Surrogate-model predictions for real and hypothetical materials (not first-principles results):

[ML-r2SCAN+rVV10] In-Si-Zn-Hf-O glass (cation ratio In:Si:Zn:Hf = 67:20:7:6) (remark: a learned potential made the glass): Young's modulus = 100 GPa
[ML-r2SCAN] Si₀.₈₇₉N₀.₁₂₁:H glass (34 at.% H, 1.806 g/cm3) (remark: a learned potential made the glass): static dielectric constant = 9
[ML-HSE06 + SOC] In0.25Ga0.75As/In0.75Al0.25P on GaAs(001) (remark: this method failed a lab check): hole barrier from the first layer into the second = 0.6 eV
[ML-r2SCAN] Tl4CaCdO8 (R3m): bulk modulus = 117 GPa